## MoAgSi2 (C2/m)
ML-r2SCAN results
shear modulus G: 74 GPa